# Values estimated by a neural network (not simulated directly)

We ran ML-r2SCAN+rVV10 with HSE06 band edges on Rh(111) on PbO(001) (litharge structure) and found that its n-type Schottky barrier is 0.80 eV.
We ran ML-r2SCAN+rVV10 with HSE06 band edges on SrO (110) covered by Au (001) and found that its n-type Schottky barrier is 2.43 eV.
When Y₂Si₂O₇ (110) covered by In (101) is calculated with ML-r2SCAN+rVV10 with HSE06 band edges, the n-type Schottky barrier is 2.24 eV.
When MgTiO₃ (0001) covered by In (101) is calculated with ML-r2SCAN+rVV10 with HSE06 band edges, the n-type Schottky barrier is 1.50 eV.
When LiF (001) covered by Co (0001) is calculated with ML-r2SCAN+rVV10 with HSE06 band edges, the n-type Schottky barrier is 6.43 eV.
We ran ML-r2SCAN+rVV10 with HSE06 band edges on LaOCl (001) covered by Cu (111) and found that its n-type Schottky barrier is 1.83 eV.
We ran ML-r2SCAN+rVV10 with HSE06 band edges on MgCO₃ (101̄4) covered by TiN (001) and found that its n-type Schottky barrier is 1.39 eV.
We ran ML-r2SCAN+rVV10 with HSE06 band edges on K(110) on GaPO4(01−12) (berlinite structure) and found that its n-type Schottky barrier is 1.63 eV.